Surrogate-model predictions

With ML-estimated r²SCAN+rVV10, we obtain for Pnma Pt2Ge3(100) on Fm-3m ZrO2(111) (remark: this method failed a lab check: work of separation) an ideal work of separation (W_sep) of 1 J/m^2.
Calculations on WO3 (001) on Bi2GeO5 (110) with ML-estimated r²SCAN+rVV10 yield an ideal work of separation (W_sep) of 0.3 J/m^2.